Crystal  Space group  Case  Method  Result
YVO3  Pnma  (121) surface  ML-RPBE  RPBE ΔE_ads(*N) 0.04 eV
In₄AsP₃  No. 38  (010) surface  an ML model of the study of adsorption in HSE06+D4 (starting from r²SCAN's structures)  E_ads(H) from HSE06+D4 0.16 eV
K₂RaSnTe₄  No. 121  (001) surface  an ML model of the study of adsorption in HSE06 (starting from r²SCAN+rVV10's structures)  hybrid-DFT (HSE06) adsorption energy for *S 0.30 eV
Pt8F7In3  Cmmm  (331) surface  ML-RPBE  RPBE ΔE_ads(*H) -0.52 eV
CsLuSe₂  No. 166  (0001) surface  ML-RPBE  RPBE ΔE_ads(*N) 1.78 eV
Al₅Ge  No. 65  (010) surface  ML-RPBE  *COOH adsorption energy ΔE from RPBE -0.44 eV
CaMgCo₂Rh₂  No. 44  (010) surface  an ML model of the study of adsorption in HSE06+D4 (starting from r²SCAN's structures)  E_ads(H) from HSE06+D4 -0.95 eV
Cu₂AgZn₃  No. 71  (141) surface  ML-RPBE  RPBE ΔE_ads(*H) 0.11 eV
ZnSiN₂  No. 122  (110) surface  ML-r2SCAN  r²SCAN ΔE_ads(H) -0.41 eV
Hf₄Mg₆MnGa₅Bi₃  No. 1  (100) surface  ML-RPBE  RPBE ΔE_ads(*N) -1.09 eV
CrAsTe  P213  (100) surface  ML-RPBE  RPBE ΔE_ads(*N) 1.24 eV
Bi₃Fe₅O₁₂  No. 230  (110) surface  ML-RPBE  *CH₃ adsorption energy ΔE from RPBE 0.27 eV
SrTi₅Fe₄O₁₇  No. 146  (0001) surface  ML-r2SCAN  r2SCAN Ead(NH₃) -1.26 eV
Pt₂Cu₂Be  No. 139  (001) surface  ML-RPBE  RPBE ΔE_ads(*S) -1.01 eV
YMg₄In₂  No. 136  (001) surface  an ML model of the study of adsorption in HSE06 (starting from r²SCAN+rVV10's structures)  hybrid-DFT (HSE06) adsorption energy for *O -2.00 eV
TiRhSn  No. 62  (210) surface  ML-RPBE  RPBE ΔE_ads(*H) -0.52 eV